Read every value below as a machine-learned estimate of what the stated method would give, not as a calculation or measurement. Some random noise has been added.

Turning to interstitial Pt next to interstitial Ta in alpha-SnO (P4/nmm), the ML-HSE06 hybrid DFT binding energy for neutral defects (positive means attraction) amounts to about 1.5 eV.
The short answer is that the ML-HSE06 hybrid DFT binding energy (positive if they attract) (between neutral defects) for an Ag interstitial defect paired with a La-for-Ga substitution in beta-gallium(III) oxide is 0.9 eV.
With ML-HSE06 hybrid DFT, the binding energy of the complex (neutral pair from neutral constituents, positive means attraction) for Ti on Si's site next to interstitial Ti in diamond cubic Si (Fd-3m) is about 1.6 eV.
With exchange and correlation described by ML-r²SCAN+rVV10, the interfacial work of separation for Ag(111) on YB6(111) with S at 0.38 monolayer coverage between them (remark: this method has passed no lab check, and failed one on pairs that react) is 0.50 J m⁻².
ML-HSE06 hybrid DFT puts the defect-pair binding energy (all species neutral, positive for attraction) for Pd occupying one Mo site and one P atom in place of a host Se atom in adjacent positions in the single-layer MoSe2 lattice at about 1.0 eV.
In ML-HSE06 hybrid DFT, the complex binding energy (positive = bound) for neutral defects associated with Ga on Si's site next to O on Si's site in zinc-blende SiGe (F-43m, an ordered alloy) is 1.4 eV.
